ML-r2SCAN+rVV10 shifted to the HSE06 gap gives Ca(H$_2$S)(SH)$_2$ [Pmc2$_1$] a direct absorption coefficient at 589 nm of 0.0 per μm.
ML-r2SCAN predicts that ScNiH3 [Pm-3m] has an elastic stiffness constant C$_{44}$ of 67.1 GPa.
ML-r2SCAN predicts that Sc$_3$WN$_4$ [P6$_2$22] has a Pugh's ratio B/G of 1.44.
ML-r2SCAN gives LaAu$_2$GeAl$_4$ [P4/nmm] an interband contribution to ε$_2$ at 1.5 eV of 16.9.
ML-r2SCAN predicts that GeRhTe [P2$_1$/c] (T/K = 300) has a median v$_g$ of heat-carrying phonons of 2.59 km s⁻¹.
ML-r2SCAN predicts that SrGe(PO$_4$)$_2$ [C2/m] (T/K = 300) has a phonon thermal conductivity κ$_{ph}$ in grains of size 100 nm of 3.02 W m⁻¹ K⁻¹.
ML-r2SCAN+rVV10 predicts that the Ca(001)–NaCl(001) interface has an interface distance d$_{int}$ of 3.08 Å.
ML-r2SCAN+rVV10 predicts that Sr$_7$Sb$_3$N$_2$ [I4/mmm] has a luminous transmittance of a 10 nm thick film of 78.2 %.
ML-r2SCAN predicts that Al$_3$Ru$_3$GaGe$_2$ [P-62m] has a wavelength at the reflectance minimum of 520 nm.
ML-r2SCAN gives IrPt$_2$Te$_4$ [C2/m] a minimum principal-axis bare plasma energy ħω_p,min of 3.05 eV.
ML-HSE06 + SOC predicts that the GaAs$_{0.0625}$P$_{0.9375}$–In$_{0.1875}$Al$_{0.8125}$P heterointerface, strained to GaAs$_{0.875}$Sb$_{0.125}$ (001) has a predicted bandgap of the first layer of 1.31 eV.
ML-r2SCAN predicts that BaYZr$_4$ [F-43m] has an interband contribution to ε$_2$ at 1.5 eV of 27.5.
ML-r2SCAN predicts that Sr$_{10}$Zr$_2$BeSi$_{13}$ [I4/mcm] has a Young's modulus E of 92 GPa.
ML-r2SCAN gives Y$_3$Zn$_4$Al$_7$ [C2/m] an interband contribution to ε$_2$ at 1.5 eV of 31.0.
ML-r2SCAN gives Hf2BiCl [R3m] an interband contribution to ε$_2$ at 0.75 eV of 16.6.
ML-r2SCAN gives CaYAu [P4/nmm] a real dielectric function ε$_1$(633 nm) of -4.7.
ML-r2SCAN gives Ti$_5$C$_4$O [Immm] an elastic stiffness constant C$_{13}$ of 135 GPa.
ML-r2SCAN gives Cu$_5$Fe$_4$In [P6$_3$mc] an interband contribution to ε$_2$ at 1.25 eV of 27.1.
ML-r2SCAN gives Mn$_5$Ru [C2/m] an atomization energy per atom of 3.82 eV/atom.
ML-r2SCAN predicts that LaPtAs [P-1] has a vibrational free energy at 200 K of -14.7 meV per atom.
ML-r2SCAN gives RbNa$_2$Rh$_3$F$_{12}$ [R-3m] a r²SCAN bandgap excluding SOC of 1.57 eV.
ML-r2SCAN gives La$_4$Ni$_3$Mg$_{16}$ [P4/mmm] (remark: probably metallic, and in good metals electrons carry most of the heat) a glass limit of κ$_{lat}$ of 0.660 W m⁻¹ K⁻¹.
ML-r2SCAN predicts that Sr2PtGa2 [C2/c] has a DOS at the Fermi level of 0.452 per eV per atom.
ML-r2SCAN+rVV10 shifted to the HSE06 gap gives Cs$_5$Bi$_2$AuBrF$_9$ [C2/c] a direct absorption coefficient at 589 nm of 0.0 per μm.
ML-r2SCAN gives MgHfNi$_4$Ge$_2$ [P-6m2] an absorption cross section per unit volume of a small sphere in water from 700 to 1350 nm of 6.74 μm²/μm³.
ML-r2SCAN predicts that PdAu$_5$B [P4/mmm] has a Fermi-level density of states of 0.285 per eV per atom.
ML-r2SCAN predicts that Ba$_3$Sb$_2$(ThO$_4$)$_4$ [C2/c] has a predicted SOC-corrected minimum direct gap of 4.02 eV.
ML-r2SCAN+rVV10 with HSE06 band edges gives Pm-3m PrMg(111) on top of F-43m AlAs(100) (remark: this method failed a lab check; 4f levels left out) a p-type Schottky barrier height of 1.25 eV.
ML-r2SCAN+rVV10 predicts that the Al$_3$Sc(111)–CoSi(110) interface has an interface distance d$_{int}$ of 1.64 Å.
ML-r2SCAN+U gives a neutral oxygen vacancy defect (Vac$_{\mathrm{O}}$) in ordered Li$_2$Zr$_{0.5}$Ti$_{3.5}$ZnAs$_4$O$_{20}$ [P-1] a change in net spin moment caused by a single vacancy of 0.004 Bohr magnetons.
ML-r2SCAN gives NaY(CO$_3$)(OH)$_2$ [Imma] an intensity of the strongest IR band of 1761 km/mol.
ML-r2SCAN predicts that Nb$_3$N$_2$ [I4/mmm] has an intensity reflection coefficient at 650 nm of 60.0 %.